Machine-learning estimates for materials that may not exist (not calculations).

When the (112) surface plane of Rb2ZnGeS4 (Fddd) is calculated with ML-r2SCAN, the ionization energy is 5.07 eV.
When the (10-13) surface plane of SbPoCl (P6_3mc) is calculated with ML-r2SCAN+rVV10, the ionization energy is 5.27 eV.
When the (210) surface of ThSi2N4 (Pnma) is calculated with ML-r2SCAN, the ionization energy is 4.86 eV.
When the (11-20) surface plane of Ga3VO7 (R3m) is calculated with ML-r2SCAN, the ionization energy is 7.60 eV.